Surrogate-model predictions

| crystal | system | method | result |
|---|---|---|---|
| corundum (Al2O3) | oxygen-site fluorine next to aluminum-site tantalum | ML-estimated HSE06 hybrid DFT | pair binding energy (positive if bound) for F(O)^{+} + Ta(Al)^{0} ⇌ (F(O)–Ta(Al))^{+} 0.29 eV |
| baddeleyite-type HfO2 | oxygen-site bromine next to a nickel interstitial | ML-predicted HSE06 hybrid DFT | pair binding energy (positive if bound) for Br(O)^{-} + Ni(i)^{-} ⇌ (Br(O)–Ni(i))^{2-} 0.75 eV |